To the reader: each result here is what a machine-learned model estimates the named functional would give, not a calculation or measurement. Some random noise has been added.

The ML-predicted r2SCAN result for the segregation energy (best interface site versus semiconductor bulk, negative values favour pile-up) of a substitutional Se atom at the interface of TiOs on Si(111) (remark: an idealized interface) is -2.2 eV.
ML-predicted HSE06 puts the defect-pair binding energy for the first-neighbour pair formed by interstitial Mo and a single Sc interstitial in silicon (remark: all defects neutral) at 0.9 eV.
Modelling In(101) on Mo-ended SrMoO3(001) (cubic perovskite structure) with 1.4e15 B atoms per square centimetre where the two meet (remark: not checked against measurements) with ML-predicted r2SCAN, one finds that the work of separation (relaxed, with the impurity staying on whichever surface gives the lower energy) is 1.0 J/m2.
Estimated binding energy (energy released when two neutral defects form a neutral pair) for an interstitial O atom as a nearest neighbour of Pt at a site normally held by Si in Si (ML-predicted HSE06): 0.2 eV.
We report the ML-predicted r2SCAN segregation energy per atom (most stable interface position minus a position inside the semiconductor) for the Zr3Au/Si(110) interface with one Pd atom in an interstitial position (remark: an idealized interface) as about -2.1 eV.
For the dopant segregation energy of substitutional Sb sitting between the In film and the Ge(110) surface (remark: an idealized interface), ML-predicted r2SCAN yields about -1.29 eV.
For the La(001)/B-ended TiB2(0001) (aluminium diboride structure) stack with 6.3 B atoms per square nanometre between the layers (remark: this method has passed no lab check, and failed one on pairs that react), the film-substrate work of separation (including relaxation, with the impurity remaining on the surface where it is more stable) expected from ML-predicted r2SCAN+rVV10 is 4.3 J/m2.
With the ML-predicted HSE06 functional, the interstitial trapping energy for the N_i defect bound to a vacancy with one Si on neighbouring lattice sites in germanium (remark: all defects neutral) works out to 3.6 eV.
Density functional theory with ML-predicted HSE06 puts the pair stabilization energy (energy saved by combining two neutral defects into a neutral complex) for the Ta_i defect and Cr at an interstitial site on neighbouring sites in 4H-SiC at about 2.5 eV.
The ML-predicted r2SCAN functional places the segregation energy for the TiSi2/Ge(001) interface with Ag at an interstitial site (remark: an idealized interface) at about -2.24 eV.
The ML-predicted r2SCAN prediction for the segregation energy (energy change on moving the dopant from inside the semiconductor to its most stable interface site) of one C atom in place of a host Ge atom at the buried interface of Ca-covered Ge(001) (remark: an idealized interface) is -1.0 eV.
